Task: estimate the ML-r²SCAN result for tetragonal Rh5Pt(105) surface [P4/mmm, No. 123].
Answer: E_vac − EF 5.2 eV

Q: What does ML-r²SCAN+rVV10 give for monoclinic BaGdAuTe3 [C2/c, No. 15] (temperature: 300)?
A: The isotropic average of the lattice thermal conductivity tensor at 300 K without isotopic disorder (phonon Boltzmann equation, r2SCAN meta-GGA) is 0.7 W/mK.

Q: What does ML-LDA give for tetragonal Zr9Mo2P4O3 [I4/mmm, No. 139]?
A: The rigidity modulus is 92 GPa.

Task: estimate the ML-r²SCAN+rVV10 result for tetragonal LaCu2In2(112) surface [P4/nmm, No. 129].
Answer: E_vac − EF 3.9 eV

Task: estimate the ML-RPBE result for cubic MoC(110) surface [Pm-3m, No. 221].
Answer: O adsorption energy (RPBE) -0.2 eV

Q: What does ML-r²SCAN+rVV10 give for hexagonal NdLaBr3 [P63mc, No. 186]?
A: The formation enthalpy is -1.8 eV per atom.

Task: estimate the ML-r²SCAN+rVV10 result for orthorhombic YAgZrS4(011) surface [Imma, No. 74].
Answer: surface energy γ 0.8 J m-2

Q: What does ML-r²SCAN give for cubic PdAu5Ga4 [Fm-3m, No. 225]?
A: The estimated band gap Eg is 0.0 eV.

Task: estimate the ML-r²SCAN result for RuW on amorphous HfSiO4 with 7 O/nm² between them (remark: a learned potential made the glass; this method failed a lab check).
Answer: effective work function of the metal on the dielectric 5.3 eV

Task: estimate the ML-HSE06 result for LaGeSe3 [P21/c].
Answer: estimated band gap Eg 2.3 eV

Task: estimate the ML-r²SCAN with HSE06 band edges result for P-site Cr in monoclinic P4O9 [P21/m, No. 11] (Δμ at the growth limit of lowest defect ΔHf) (remark: further charges may be stable).
Answer: formation energy with the Fermi level at midgap 1.6 eV

Q: What does ML-r²SCAN give for trigonal Nb3CrC2As2 [P3m1, No. 156]?
A: The compression modulus is 193 GPa.

Task: estimate the ML-r²SCAN result for monoclinic In6IrV11O36(100) surface [Cm, No. 8].
Answer: surface energy γ 0.6 J m-2

Task: estimate the ML-HSE06 result for orthorhombic RuH2Cl6 [Pbcn, No. 60].
Answer: estimated band gap Eg 1.6 eV

Task: estimate the ML-r²SCAN+rVV10 with HSE06 band edges result for the fcc Rh(111)/hexagonal CdSe(10-10) interface (remark: this method failed a lab check).
Answer: Ec − EF at the interface 0.1 eV

Task: estimate the ML-r²SCAN result for Zr3Au on InAlAs2(110).
Answer: interfacial energy -0.2 J m-2

Q: What does ML-r²SCAN+rVV10 give for monoclinic SrRe2Se4O4 [P21, No. 4]?
A: The estimated band gap Eg is 1.2 eV.

Q: What does ML-HSE06 give for monoclinic SrPt(AsO4)2 [C2/c, No. 15]?
A: The ε∞ is 3.6.

Task: estimate the ML-r²SCAN with HSE06's shift result for amorphous silicon boron aluminum oxynitride (B/(Si+B+Al) = 0.17, Al/(Si+B+Al) = 0.1, N/(N+O) = 0.23) (remark: a learned potential made the glass; this method failed a lab check).
Answer: estimated optical gap E_opt from Tauc extrapolation 5.8 eV

Task: estimate the ML-HSE06 result for tetragonal Hg5Ga2S8 [I-4m2, No. 119].
Answer: estimated band gap Eg 1.4 eV

Q: What does ML-HSE06 give for Mg-site Al in rhombohedral MgCN2 [R-3m, No. 166] (remark: further charges may be stable)?
A: The (+/0) level relative to the valence band maximum is 3.7 eV.

Q: What does ML-r²SCAN+rVV10 give for K4Ba6Tl3HgBr21 [P3m1]?
A: The effective hole mass is 4 m_e.

Q: What does ML-r²SCAN+rVV10 give for triclinic C15H8Br2O3 [P-1, No. 2]?
A: The effective hole mass is 7 m_e.

Q: What does ML-r²SCAN+rVV10 with HSE06 band edges give for monolayer WSi2N4 on TaC(100) (remark: this method failed a lab check)?
A: The Ec − EF at the interface is 0.4 eV.